NbWIrPt (Pmmm, no. 47), (101) face
functional: ML-r2SCAN
surface energy per unit area: 2.95 J/m²

Mg11Zr2Al2Zn2 (P-6, no. 174), (20-21) face
functional: ML-r2SCAN
surface energy per unit area: 1.00 J/m²

honeycomb-ordered Na3Ni2SbO6, (10-1) face
functional: ML-r2SCAN+U
surface energy per unit area: 0.86 J/m²

ZrNi (Pm-3m, no. 221), (211) face
functional: ML-r2SCAN
surface energy per unit area: 1.79 J/m²